A fitted model's guesses.

| formula | space group | functional | remark | result |
|---|---|---|---|---|
| As8S9 | P2/c | ML-r2SCAN+rVV10 | without LO-TO splitting | highest optical phonon frequency at Γ 402 cm-1 |
| GaAs/In₀.₀₆₂₅Ga₀.₉₃₇₅As₀.₇₅P₀.₂₅, coherently strained to (001)-oriented AlSb | - | ML-HSE06 + spin-orbit coupling | this method failed a lab check | electron barrier from GaAs into In₀.₀₆₂₅Ga₀.₉₃₇₅As₀.₇₅P₀.₂₅ 0.09 eV |
| Cs₃Bi₂Cl₉ | P-3m1 | ML-r2SCAN and r2SCAN+rVV10 | - | static relative permittivity 8.8 |
| Hf₃₂Sr₂O₆₆ glass | - | ML-r2SCAN+rVV10 | a learned potential made the glass | density 9.19 g/cm³ |